Estimates, from a fitted model

For each compound: ML-estimated thermal conductivity [W/(m K)]; ML-estimated volume per atom [Å³]; ML-estimated formation enthalpy [eV/at.]; ML-estimated modulus of rigidity [gigapascals]; ML-estimated bulk modulus B [GPa]
CuCo0.6Sn1.4S4 (copper cobalt tin sulfide) = 1.04, 19.6, -0.54, 30.2, 67
Tb5Sn3As (terbium tin arsenide) = 3.86, 26, -1.0, 41.3, 69
Ag2SrGeSe4 = 0.51, 25, -0.77, 15.3, 40.6
CuSiTe3 = 1.42, 28, -0.19, 14.8, 31.8
K2GeO3 = 2.52, 17.2, -2.1, 21.0, 47.4
Ga2C12P7 = 10.9, 19.7, 0.56, 10.2, 20.3
cesium tetrathioarsenate = 0.77, 35, -1.1, 5.9, 15.8
SnSb2 = 14.5, 29, -0.07, 22.0, 43.7